Estimates for ideal, clean interfaces

| Crystal | Method | Remark | Work of separation (WoS) [J/m2] |
|---|---|---|---|
| NbP(101) (I4_1md) grown on SiSe2(100) (Ibam) | estimated r²SCAN+rVV10 | this method failed a lab check: work of separation | 0.5 |
| PdCu3(111) (Pm-3m) grown on ZnTe(111)B (F-43m) | estimated r²SCAN+rVV10 | this method failed a lab check: work of separation | 1.1 |
| PdTe(0001) (P6_3/mmc) grown on Ti5Al2C3(0001) (R-3m) | estimated r²SCAN+rVV10 | - | 3.6 |
| Hf2S(10-12) (P6_3/mmc) grown on KBr(100) (Fm-3m) | estimated r²SCAN+rVV10 | this method failed a lab check: work of separation | 0.6 |